Estimated by a model fitted to DFT

| Crystal | Symmetry | Case | Functional | Result |
|---|---|---|---|---|
| diamond cubic Si | Fd-3m | Ag on Si's site next to interstitial Mn | ML-HSE06 | binding energy (Fermi level at the conduction band's bottom) 1.82 eV |
| polar orthorhombic HfO2 | - | Sc_Hf-Be_i pair | estimated HSE06 | charge-neutral pair binding energy 3.49 eV |
| monoclinic ZrO2 | - | substitutional Sr on the Zr sublattice next to interstitial Co | surrogate HSE06 | binding energy (positive if they attract) (Fermi level at the conduction band's bottom) 0.11 eV |
| B1 MgO | - | complex of Ga in place of one Mg atom and interstitial Co | ML-estimated HSE06 | E_B (neutral) 1.2 eV |
| β-Ga2O3 | - | Co at an interstitial site next to the Cl_i defect | ML-estimated HSE06 | defect-pair binding energy for Cl_i(+1) + Co_i(+2) → Cl_i–Co_i(+3) -0.55 eV |
| c-In2O3 | - | C_O-Mn_In complex | estimated HSE06 | binding energy with the Fermi level at the host's own trapped hole's level -1.32 eV |